Machine-learning estimates, not calculations

compound; symmetry; case; method; neutral complex dissociation energy [eV]
alpha-Al2O3; R-3c; Fe_Al-V_Al pair; estimated HSE06; 1.02